Estimated by a model fitted to DFT

Substitutional S on the O site next to Sb occupying one Ge site in alpha-quartz GeO2 in P3121 was studied in ML-predicted HSE06 (remark: shallow levels aren't counted), where its +1/0 thermodynamic level (from VBM) equals 4.37 eV.
Within ML-estimated HSE06, the Ca_C-V_C complex in diamond is found to have a binding energy for Ca_C(-2) + v_C(-1) → Ca_C–v_C(-3) of 7.15 eV.